Estimated by a model fitted to DFT

formula  functional  remark  result
cubic Mo3Si (110)/rhombohedral PtTe (0001) junction  ML-estimated r²SCAN+rVV10  -  work of separation per unit area 2.45 J m-2
Fm-3m Co2MnSi(110) on F-43m VFeSb(100)  ML-estimated r²SCAN+rVV10  this method failed a lab check: work of separation  work of separation per unit area 3.1 J m-2
R-3m PdCoO2(0001) on Pnma Co2Si(001)  ML-estimated r²SCAN+rVV10  -  work of separation per unit area 4.93 J m-2
cubic RuAl (110)/rhombohedral Bi2GeTe4 (0001) junction  ML-estimated r²SCAN+rVV10  this method failed a lab check: work of separation  work of separation per unit area 1.34 J m-2
P63/mmc Hf(0001) on Cmcm KCuO2(110)  ML-estimated r²SCAN+rVV10  this method failed a lab check: work of separation  work of separation per unit area 5.97 J m-2
hexagonal TaSi2 (10-11)/orthorhombic Rb2PtS2 (011) junction  ML-estimated r²SCAN+rVV10  this method failed a lab check: work of separation  work of separation per unit area 0.6 J m-2
fcc Ag (111)/tetragonal TlInTe2 (110) junction  ML-estimated r²SCAN+rVV10  this method failed a lab check: work of separation  work of separation per unit area 1.05 J m-2
tetragonal Nb4N5 (001)/cubic ZrC (100) junction  ML-estimated r²SCAN+rVV10  -  work of separation per unit area 2.38 J m-2
tetragonal FeNi (100)/cubic NaCl (100) junction  ML-estimated r²SCAN+rVV10  this method failed a lab check: work of separation  work of separation per unit area 0.49 J m-2
hexagonal Hf5Ge3 (0001)/cubic Ge (111) junction  ML-estimated r²SCAN+rVV10  this method failed a lab check: work of separation  work of separation per unit area 2.71 J m-2
tetragonal PbTiO3 (100)/cubic AlP (110) junction  ML-estimated r²SCAN+rVV10  -  work of separation per unit area 1.21 J m-2
Ce (111)/O-terminated PtCoO2 (0001) (delafossite type)  ML-estimated r²SCAN+rVV10  this method has passed no lab check, and failed one on pairs that react  interface separation energy 5 J m-2